Estimated by a model fitted to DFT

Compound  Method  Remark  Ideal work of separation (W_sep) [J/m^2]
Im-3m Nb(100)/Fd-3m Pd13Te3(100) stack  ML-r2SCAN+rVV10  -  5.1
Fm-3m PaAs(100)/Pnma YCuS2(100) stack  ML-r2SCAN+rVV10  this method failed a lab check: work of separation  1.14